{"formula": "Ge2Nd2Ni", "sg": "C2/m", "xc": "ML-r²SCAN", "remark": "4f moments left out", "magnitude of the spin polarization at the Fermi level [%]": 10.4}
{"formula": "Au9Cu6Ga4Sr2Ti", "sg": "P-6", "xc": "ML-r²SCAN", "DOS at E_F [per eV per atom]": 0.395}
{"formula": "F8RbRe", "sg": "P4/nmm", "xc": "ML-HSE06", "predicted band gap with SOC [eV]": 3.64}
{"formula": "Al2CdN4Sn", "sg": "Pc", "xc": "ML-r2SCAN+rVV10", "m_e* (DOS) [m_0]": 0.223}
{"formula": "Zr3SnPb4F24", "sg": "P63/mmc", "xc": "ML-r²SCAN", "polaronic hole mass [m_0]": 7.4}
{"formula": "InSiSe3", "sg": "P-31m", "xc": "ML-r2SCAN+rVV10 and r2SCAN", "conduction-band polaron mass [m_0]": 0.179}
{"formula": "Ca7Ir2Pd2", "sg": "Imm2", "xc": "ML-r²SCAN", "resistivity–mean free path product along the best axis [×10⁻¹⁶ Ω m²]": 25.3}
{"formula": "HfZr2Co6O12", "sg": "Fd-3m", "xc": "ML-r2SCAN+U", "theoretical density [g/cm^3]": 6.31}
{"formula": "Bi4Te5S", "sg": "R-3m", "xc": "ML-r²SCAN", "predicted slope of the minimum direct gap vs. ln(V/V_0) [eV]": 3.58}
{"formula": "Ca2LiScSe4", "sg": "P31m", "xc": "ML-r²SCAN", "energy separation between the two highest valence bands [eV]": 0.016}
{"formula": "bcc Li(110)/orthorhombic AlInN2(100) [wurtzite (11-20)] stack", "xc": "ML-r2SCAN+rVV10", "minimum distance across the interface d_min [Å]": 1.90}
{"formula": "BiNbO8Zr2", "sg": "P-1", "xc": "ML-r²SCAN", "centre of the most intense infrared absorption band [cm⁻¹]": 369}